ML-r²SCAN predicts that Hg2SnGeP4 in I-4, No. 82 (at 300 K) has a heat-capacity-weighted anharmonic phonon linewidth as a percentage of frequency of 1.85.
ML-r²SCAN predicts that La3CoPb3Si2 in Pmm2, No. 25 has an elastic tensor component C11 of 102 GPa.
ML-r²SCAN gives Ti7N10 in C2/m, No. 12 a volumetric mass density of 4.36 g/cm³.
ML-r2SCAN+rVV10 gives TlSmSe2 in R-3m (remark: 4f moments left out) a net spin moment of 0.000 Bohr magnetons per atom.
ML-r²SCAN gives Ti2AgH2 in I4/mmm, No. 139 an elastic tensor component C66 of 42.3 GPa.
ML-r2SCAN with HSE06 band edges predicts that interstitial zinc (Zn_i) in MgZn2Te3 in Imm2, No. 44 (in the growth that favours it most) (remark: further charges may be stable) has a defect formation energy at the valence band maximum (q = +2) of -0.15 eV.
ML-r²SCAN gives Hf4ZrAl2Ga2Rh7 in I41md, No. 109 a density of states at the Fermi level of 0.410 per eV per atom.
ML-r²SCAN predicts that Ti2MnSi3 in P63/mmc has an average acoustic velocity of 5.40 km s⁻¹.